Machine-learning estimates, not calculations

Compound	System	Functional	Result
wurtzite aluminum nitride	vacancy-Mn pair (v<sub>Al</sub>–Mn<sub>Al</sub>)	surrogate hybrid DFT (HSE06)	binding energy (positive if they attract) (Mn_Al(-1) + v_Al(-3) → Mn_Al–v_Al(-4)) -1.37 eV
3C-silicon carbide	Fe-Zn pair (Fe<sub>i</sub>–Zn<sub>Si</sub>)	surrogate hybrid DFT (HSE06)	binding energy (positive if they attract) (Fermi level at the valence band's top) 2.25 eV